Within ML-r2SCAN+rVV10 with HSE06 band edges, a Fm-3m AgBr(110)/P42/nmc Zn3P2(001) junction is found to have a conduction-band edge of AgBr above that of Zn3P2 of -0.45 eV.
Within ML-r2SCAN+rVV10 with HSE06 band edges, a P-3m1 MgBr2(0001)/R3m InSe(0001) junction is found to have a conduction-band edge of MgBr2 above that of InSe of 2.13 eV.
a Pmn21 Cu2MgSiS4(110)/P-3m1 Sm2O2S(01-11) junction was studied in ML-r2SCAN+rVV10 with HSE06 band edges (remark: 4f levels left out), where its conduction-band edge of Cu2MgSiS4 above that of Sm2O2S equals 0.12 eV.
a R-3m NaLuS2(10-14)/Fd-3m Lu2Ti2O7(100) junction was studied in ML-r2SCAN+rVV10 with HSE06 band edges, where its conduction-band edge of NaLuS2 above that of Lu2Ti2O7 equals 0.65 eV.
I-42d CuInS2(110) on F-43m InSb(110) was studied in ML-r2SCAN+rVV10 with HSE06 band edges, where its conduction-band edge of CuInS2 above that of InSb equals 0.47 eV.
a Cmcm CaSO4(100)/I41/amd TaBO4(110) junction was studied in ML-r2SCAN+rVV10 with HSE06 band edges, where its conduction-band edge of CaSO4 above that of TaBO4 equals 2.89 eV.
Within ML-r2SCAN+rVV10 with HSE06 band edges, a Fm-3m HfO2(111)/Pnma LaYO3(001) junction is found to have a conduction-band edge of HfO2 above that of LaYO3 of -0.98 eV.
an I4/mmm Sr4P2O(001)/Fm-3m SrSe(100) junction, lattice match 2 was studied in ML-r2SCAN+rVV10 with HSE06 band edges, where its conduction-band edge of Sr4P2O above that of SrSe equals 0.01 eV.
a P-3m1 BaMg2P2(0001)/R3m MoS2(0001) junction was studied in ML-r2SCAN+rVV10 with HSE06 band edges, where its conduction-band edge of BaMg2P2 above that of MoS2 equals 1.10 eV.
Within ML-r2SCAN+rVV10 with HSE06 band edges, a Fd-3m Ge(110)/P4/nmm LaSF(001) junction is found to have a conduction-band edge of Ge above that of LaSF of 0.84 eV.
Fdd2 Sr3P4(110) on I4/m Ba2CaWO6(112) was studied in ML-r2SCAN+rVV10 with HSE06 band edges, where its conduction-band edge of Sr3P4 above that of Ba2CaWO6 equals 0.42 eV.
Within ML-r2SCAN+rVV10 with HSE06 band edges, C2/c Y2MoO6(010) on C2/m Al2O3(100) is found to have a conduction-band edge of Y2MoO6 above that of Al2O3 of -3.32 eV.